Crystal, Method, Remark, Result
glassy Si0.09Te0.3Se0.61, ML-r2SCAN+rVV10, a learned potential made the glass, density 4.57 g/cm³
"CrB-type NiB(010)/orthorhombic LiC(112) interface, coincidence cell 4", ML-r2SCAN+rVV10 with HSE06 band edges, this method failed a lab check, electron barrier 1.29 eV